compound  functional  remark  threshold-voltage change (ΔVTH) [V]
amorphous SiO2/HfO2 interface with 3.6×10¹⁴ cesium atoms per cm² added as an oxide layer  ML-r²SCAN  a learned potential made the glass; this method failed a lab check; the HfO2 is largely crystalline  -2.19
amorphous SiO2/HfO2 with an oxide layer of 75% Tm and 25% Gd  ML-r²SCAN  a learned potential made the glass; this method failed a lab check; the HfO2 is largely crystalline  -0.30
(Sn,Zr)Ox-inserted amorphous SiO2/HfO2 (inserted cations: 50% Sn, 50% Zr)  ML-r²SCAN  a learned potential made the glass; this method failed a lab check; the HfO2 is largely crystalline  -0.10
(B,P)Ox-inserted amorphous SiO2/HfO2 (inserted cations: 50% B, 50% P)  ML-r²SCAN  a learned potential made the glass; this method failed a lab check; the HfO2 is largely crystalline  -0.36